Values estimated by a neural network for possibly hypothetical materials:

ML-r2SCAN+rVV10 gives Pm-3m ScF3(110) on F-43m SiC(110) a shortest distance across of 1.67 Å. ML-r2SCAN+rVV10 predicts that lithium bromide (100) on CuAl(112̄) has a shortest distance across of 2.50 Å. ML-r2SCAN+rVV10 gives monoclinic molybdenum dioxide (010) on CaCd₂P₂(0001) a shortest distance across of 2.30 Å. ML-r2SCAN+rVV10 predicts that calcium titanate (001) on tin dioxide (100) has a shortest distance across of 1.99 Å. ML-r2SCAN+rVV10 gives Fm-3m MgO(100) on I41/a CaMoO4(001) a shortest distance across of 2.16 Å. ML-r2SCAN+rVV10 gives P63/mmc SrAgP(10-14) on Fd-3m Ge(100) a shortest distance across of 2.39 Å. ML-r2SCAN+rVV10 predicts that iridium trifluoride (101̄4) on thorium dioxide (111) has a shortest distance across of 1.98 Å. ML-r2SCAN+rVV10 predicts that hexagonal boron nitride (0001) on AlGaAs₂(112) [zincblende (110)] has a shortest distance across of 3.42 Å.